Rough figures, taken from calculations and perturbed at random

[approximate HSE] monoclinic hafnium(IV) oxide, barium–fluorine defect pair (Ba_{Hf}–F_{O}): (-/3-) CTL above the VBM = 5.33 eV